Estimates for ideal, clean interfaces

{"formula": "tetragonal BaCu₂O₂(001) on tetragonal BaMoO₄(001)", "xc": "estimated r2SCAN+rVV10", "work of separation [J/m²]": 0.95}
{"formula": "hexagonal LaCu₂(0001) on face-centered cubic Al(111)", "xc": "estimated r2SCAN+rVV10", "work of separation [J/m²]": 2.63}
{"formula": "rhombohedral RbLuSe₂(112̄0) on rhombohedral KHoS₂(0001)", "xc": "estimated r2SCAN+rVV10", "work of separation [J/m²]": 0.42}
{"formula": "tetragonal Nb₅Ge₃(110) on hexagonal NbN(101̄0)", "xc": "estimated r2SCAN+rVV10", "work of separation [J/m²]": 3.11}
{"formula": "tetragonal Sr₃Ti₂O₇(001) on rhombohedral NaRhO₂(101̄4)", "xc": "estimated r2SCAN+rVV10", "work of separation [J/m²]": 1}
{"formula": "monoclinic CuAl(001) on 2H delafossite AgAlO₂(101̄0)", "xc": "estimated r2SCAN+rVV10", "remark": "this method failed a lab check: work of separation", "work of separation [J/m²]": 1.81}
{"formula": "C2/m Ni3Sn4(100) on Im-3m Nb(100)", "xc": "estimated r2SCAN+rVV10", "work of separation [J/m²]": 3.85}
{"formula": "Fm-3m Rb2TeCl6(111) on R-3m BaTiF6(11-20)", "xc": "estimated r2SCAN+rVV10", "work of separation [J/m²]": 0.3}
{"formula": "Fe2P-type Pd₂Si(112̄1) on tetragonal CdAs₂(110)", "xc": "estimated r2SCAN+rVV10", "remark": "this method failed a lab check: work of separation", "work of separation [J/m²]": 1.3}
{"formula": "cubic TaIr₃(100) on tetragonal BaMoO₄(001)", "xc": "estimated r2SCAN+rVV10", "remark": "this method failed a lab check: work of separation", "work of separation [J/m²]": 2.08}
{"formula": "cubic PbTe(111) on tetragonal CuBSe₂(103)", "xc": "estimated r2SCAN+rVV10", "work of separation [J/m²]": 0.59}
{"formula": "cubic TbHg(111) on stannite-type Cu₂CdSnTe₄(001)", "xc": "estimated r2SCAN+rVV10", "remark": "this method failed a lab check: work of separation", "work of separation [J/m²]": 2.25}
{"formula": "Na(110) on Ta2Si(112) (CuAl2 structure)", "xc": "estimated r2SCAN+rVV10", "remark": "this method has passed no lab check, and failed one on pairs that react", "work of separation [J/m²]": 1.39}
{"formula": "R32 Ni3Se2(10-11) on P63/mmc PdTe(10-10)", "xc": "estimated r2SCAN+rVV10", "work of separation [J/m²]": 0.82}
{"formula": "hexagonal Tm(0001) on orthorhombic MoO₃(100)", "xc": "estimated r2SCAN+rVV10", "remark": "this method failed a lab check: work of separation", "work of separation [J/m²]": 5.02}
{"formula": "hexagonal SrPd₅(101̄0) on high-temperature hexagonal BaAl₂O₄(0001)", "xc": "estimated r2SCAN+rVV10", "remark": "this method failed a lab check: work of separation", "work of separation [J/m²]": 1.55}
{"formula": "cubic PtSn₂(111) on ReO3-type ScF₃(110)", "xc": "estimated r2SCAN+rVV10", "remark": "this method failed a lab check: work of separation", "work of separation [J/m²]": 0.28}
{"formula": "rhombohedral BaTiO₃(112̄0) on monoclinic SrGa₄O₇(110)", "xc": "estimated r2SCAN+rVV10", "work of separation [J/m²]": 1.46}
{"formula": "cubic NiMnSb(111) on rhombohedral BaSnF₆(112̄0)", "xc": "estimated r2SCAN+rVV10", "remark": "this method failed a lab check: work of separation", "work of separation [J/m²]": 1.45}
{"formula": "tetragonal ZnGeAs₂(110) on tetragonal CdZnTe₂(100) [zincblende (110)]", "xc": "estimated r2SCAN+rVV10", "work of separation [J/m²]": 0.49}
{"formula": "Cmcm YGe3(001) on P6/mmm TiB2(0001)", "xc": "estimated r2SCAN+rVV10", "work of separation [J/m²]": 3.81}
{"formula": "cubic CoSi(111) on β-Co(111)", "xc": "estimated r2SCAN+rVV10", "work of separation [J/m²]": 3.71}
{"formula": "P63/mmc Ta2AlC(0001) on Pm-3m PrMg(110)", "xc": "estimated r2SCAN+rVV10", "work of separation [J/m²]": 2.98}
{"formula": "WC-type ZrTe(112̄0) on tetragonal TiAl₃(001)", "xc": "estimated r2SCAN+rVV10", "work of separation [J/m²]": 2.37}